# Output of a DFT surrogate for materials that may not exist

ML-r²SCAN+rVV10 with HSE06 band edges gives P213 FeSi(100) on I4/mmm La2O2Te(103) a valence band offset E$_{v}$(FeSi) − E$_{v}$(La$_{2}$O$_{2}$Te) of 0.28 eV.
ML-HSE06 gives amorphous Ga$_{7}$Se$_{74}$Si$_{19}$ (remark: a learned potential made the glass) an estimated gap without tail states of 2.42 eV.
ML-r²SCAN+rVV10 with HSE06 band edges predicts that Fm-3m NbN(100) on Pnma CaTiO3(010) (remark: this method failed a lab check) has an n-type Schottky barrier height of 0.18 eV.
ML-r²SCAN+rVV10 gives amorphous Mg42Ta37Nb21 oxide (remark: a learned potential made the glass) a Young modulus of 101 GPa.
ML-r²SCAN+rVV10 predicts that lanthanum oxyorthosilicate (100) with a tantalum(110) overlayer (remark: this method failed a lab check) has a work of separation of 1.49 J/m2.
ML-r²SCAN+U gives Ba$_{3}$Sr$_{3}$Ni$_{2}$O$_{8}$ (Immm) an electron effective mass of 1.34 m0.
ML-r2SCAN predicts that a neutral Ag monovacancy (V$_{Ag}$) in AgAl$_{3}$As$_{2}$O$_{2}$ (P$\bar{4}$m2) (Ag-rich conditions) has an energy of formation of 0.21 eV.
ML-r²SCAN+rVV10 with HSE06 band edges gives an iridium oxide (110) contact to single-layer platinum disulfide (remark: this method failed a lab check) an n-type Schottky barrier height of 1.45 eV.
ML-r²SCAN+rVV10 gives amorphous Al$_{0.54}$Ge$_{0.2}$B$_{0.17}$Sc$_{0.09}$O$_{1.6}$ (remark: a learned potential made the glass) an E$_{form}$ of -2.81 eV/atom.
ML-r²SCAN+rVV10 gives Pu$_{3}$P$_{2}$Se (P$\bar{3}$m1) a plasma frequency ω$_{p}$ of 1.45 eV.
ML-r2SCAN gives BaMg2PtSi (P-1) a bulk modulus B of 50.5 GPa.
an ML model of a dielectric-dependent hybrid+SOC gives the β-La$_{1.25}$In$_{0.75}$O$_{3}$/β-Al$_{0.75}$In$_{0.25}$GaO$_{3}$ heterojunction (substrate: β-Al$_{0.25}$In$_{0.25}$Ga$_{1.5}$O$_{3}$(010)) (remark: this method failed a lab check) a valence band offset E$_{v}$(β-La$_{1.25}$In$_{0.75}$O$_{3}$) − E$_{v}$(β-Al$_{0.75}$In$_{0.25}$GaO$_{3}$) of 0.29 eV.
ML-r2SCAN predicts that LaInW$_{2}$O$_{8}$ (I$\bar{4}$) has a high-frequency dielectric constant ε$_{∞}$ (r2SCAN) of 4.44.
ML-r2SCAN gives Cu4RhAl5 (P4/mmm) an estimated electronic band gap of 0.00 eV.
ML-r2SCAN predicts that In$_{2}$GaF$_{9}$ (P31m) has an estimated electronic band gap of 4.89 eV.
ML-r²SCAN+rVV10 gives amorphous H$_{5}$O$_{8}$P$_{18}$Si$_{69}$ (mass density 1.570 g cm⁻³) (remark: a learned potential made the glass) an E$_{form}$ of 0.02 eV/atom.